Machine-learning estimates for real and hypothetical materials.

HfMnZn4 (No. 216), (110) facet; ML-r2SCAN; work function 4.45 eV
TiLa/a-HfO2, with 4.5 O/nm² at the interface; ML-r2SCAN (remark: a learned potential made the glass; this method failed a lab check); effective work function 3.28 eV
BL Nb3TeS7; ML-r2SCAN+rVV10 (remark: this method failed a lab check); work of separation 0.334 J/m²
junction between Ge0.0625Si0.9375 and Ge0.3125Si0.6875 (substrate: Ge(110)); ML-HSE06+SOC (remark: this method failed a lab check); electron barrier from the first layer into the second 0.16 eV
YHf2BAs2O12 (No. 163); ML-r2SCAN (remark: without LO-TO splitting); highest zone-center phonon 972 cm-1
Y10In4IrPd (P4/mmm); ML-r2SCAN; bulk modulus 62 GPa
BL PtTe; ML-r2SCAN+rVV10 (remark: this method failed a lab check); work of separation 0.712 J/m²
amorphous Ta52Te48 oxynitride with 40% N; ML-r2SCAN (remark: a learned potential made the glass); estimated gap with tail states 2.03 eV